Task: estimate the ML-r2SCAN+rVV10 result for Bi2SiO5(110) with a Bi2In4S9(101) overlayer (remark: this method failed a lab check).
Answer: work of separation 0.77 J/m²

Task: estimate the ML-r2SCAN+rVV10 result for cubic CdS(110) with a Fe2O3(0001) overlayer, lattice match 2 (remark: this method failed a lab check).
Answer: work of separation 0.86 J/m²

Task: estimate the ML-r2SCAN+rVV10 result for Na2Se(110) with a Fe3Al2Si4(010) overlayer, lattice match 2 (remark: this method failed a lab check).
Answer: work of separation 0.97 J/m²

Q: What does ML-r2SCAN+rVV10 give for I4/m Ta4N5(100) on Pa-3 RuS2(100), fit 2 (remark: this method failed a lab check)?
A: The work of separation is 2.04 J/m².

Q: What does ML-r2SCAN+rVV10 give for PoO2(110) with a MoO3(100) overlayer (remark: this method failed a lab check)?
A: The work of separation is 0.30 J/m².

Task: estimate the ML-r2SCAN+rVV10 result for CaGa4O7(110) with a CaO(100) overlayer, lattice match 2 (remark: this method failed a lab check).
Answer: work of separation 1.43 J/m²

Q: What does ML-r2SCAN+rVV10 give for TlBr(110) with a Fe3Si(111) overlayer, lattice match 3 (remark: this method failed a lab check)?
A: The work of separation is 1.26 J/m².

Task: estimate the ML-r2SCAN+rVV10 result for P4/nmm Bi2OS2(001) on I4/mmm BaO2(001), fit 2 (remark: this method failed a lab check).
Answer: work of separation 0.42 J/m²

Q: What does ML-r2SCAN+rVV10 give for KLaO2(0001) with a Ni(100) overlayer (remark: this method failed a lab check)?
A: The work of separation is 0.44 J/m².

Task: estimate the ML-r2SCAN+rVV10 result for YGe(001) with a TaB2(10-11) overlayer, lattice match 4 (remark: this method failed a lab check).
Answer: work of separation 2.11 J/m²

Task: estimate the ML-r2SCAN+rVV10 result for CuAlTe2(110) with a NdB3O6(10-1) overlayer (remark: this method failed a lab check).
Answer: work of separation 0.44 J/m²

Q: What does ML-r2SCAN+rVV10 give for I-42m Cu2CdGeTe4(001) on Pnma Ba3GeO(010) (remark: this method failed a lab check)?
A: The work of separation is 1.02 J/m².

Task: estimate the ML-r2SCAN+rVV10 result for P63/mmc MnAs(10-10) on P-6m2 ZrTe(11-20) (remark: this method failed a lab check).
Answer: work of separation 1.44 J/m²

Q: What does ML-r2SCAN+rVV10 give for F-43m ScPdSb(110) on P-3m1 La2O3(0001) (remark: this method failed a lab check)?
A: The work of separation is 1.25 J/m².

Task: estimate the ML-r2SCAN+rVV10 result for C2/c Nb2O5(100) on Pm-3m ZrRh3(110) (remark: this method failed a lab check).
Answer: work of separation 2.31 J/m²

Q: What does ML-r2SCAN+rVV10 give for SiGe(110) with a Ca3SnO(110) overlayer (remark: this method failed a lab check)?
A: The work of separation is 1.47 J/m².